Approximate values: calculated results with some random noise added.

Entry for WSSe/MoO3 bilayer (remark: unreliable, as it has next to no gap; this method failed a lab check: barrier for holes): approximate r2SCAN+rVV10 with HSE06 band edges valence band offset (MoO3 relative to WSSe) = about -2.34 eV.
The value we adopt for the approximate HSE06 hybrid DFT interface segregation energy with respect to a bulk-like site in In0.5Ga0.5As of S in place of As at the interface of In0.5Al0.5As on In0.5Ga0.5As(001) (1.44×10¹⁴ per cm²) is 0.00 eV.
In approximate r2SCAN meta-GGA, the migration barrier for 3D percolation associated with diffusion of the P_As-Va_As complex in zinc-blende boron monoarsenide (F-43m, no. 216, q = +1) (remark: r2SCAN's barrier changed by +0.53 eV from the smaller supercell to the larger, so it may not be converged in the cell's size; The final single points moved r2SCAN's barrier by -0.16 eV, so it depends on the k-points, or on which electronic state a run finds; In r2SCAN the search met a form with two or more host atoms on other elements' sites, 4.3 eV under the path's top; In r2SCAN a state with 2 unpaired electrons is lower at the lowest form or the saddle, and no path was calculated in it) is about 5.7 eV.
If you need the interface segregation energy with respect to a bulk-like site in Si0.5Ge0.5 for Be_Ge or Be_Si at the Si0.5Ge0.5/Ge(001) heterointerface (0.78×10¹⁴ cm⁻²) (remark: the alloy is an ordered stand-in), approximate r2SCAN meta-GGA gives -0.5 eV.
The migration energy in the (0 0 1) plane for Pt migration by the interstitial mechanism in La2O3 (P-3m1, hexagonal, charge +2), according to approximate r2SCAN meta-GGA, is about 1.18 eV.
What does approximate r2SCAN+rVV10 with HSE06 band edges give for the conduction band offset (GeSe relative to WS2) of GeSe on WS2? 0.48 eV.
Note on F_i-Si_Hf in monoclinic hafnium(IV) oxide (P2_1/c, no. 14) (remark: the host may rearrange around Si_Hf–F_i(0); Si_Hf–F_i can rearrange into a lower defect; the host may rearrange around F_i(0); F_i can rearrange into a lower defect): complex binding energy (neutral pair from neutral constituents, isolated defects minus complex) with approximate HSE06 hybrid DFT is 1.2 eV.
Using approximate HSE06 with spin–orbit coupling, we find that the ΔE_seg (bulk reference) for interstitial In in the amorphous film of an a-Ti0.50Ge0.50/Ge contact (site 3, 2 Ti and 8 Ge neighbors, sample 2) is -0.43 eV.
Within approximate HSE06 hybrid DFT, the ΔE for solute transfer (bulk GaAs → bulk In0.25Ga0.75As) for Te incorporated on the As sublattice at the In0.25Ga0.75As-on-GaAs(001) interface (1.56×10¹⁴ cm⁻²) comes to -0.02 eV.
Property: ΔE_seg (bulk reference); system: the S-for-Ge substitution at plane 5, site 6 (1 Ge + 3 Si coordination) in wide sample 3 of the a-Ti0.50(Si,Ge)0.50-on-Si0.5Ge0.5 contact; approximate HSE06 with spin–orbit coupling value: -0.78 eV.
Q: What is the approximate HSE06 hybrid DFT migration barrier for 3D percolation for diffusion of the Si_In-Va_In complex in indium monophosphide (InP) (q = -2)? A: 3.06 eV.
The upper limit on E_mig for 3D diffusion for Cl_i diffusion in zircon-type hafnium(IV) silicate (I4_1/amd, no. 141, q = -1) (remark: In r2SCAN a form with the displaced host atom further from the guest, or the host further rearranged, lies up to 0.6 eV below the lowest compact form), according to approximate r2SCAN meta-GGA, is about 0.2 eV.
Result for F_O-Al_Mg in magnesium monoxide (MgO), approximate HSE06 hybrid DFT level, complex binding energy (neutral pair from neutral constituents, isolated defects minus complex): 0.63 eV.
For the AlxGa1−xN (x = 0.5625)–GaN heterointerface, (0001) orientation, at the in-plane lattice constant of GaN (remark: this method failed a lab check: barrier for holes), the valence band offset (Al0.5625Ga0.4375N relative to GaN) at the approximate HSE06 with spin–orbit coupling level of theory is about -0.45 eV.
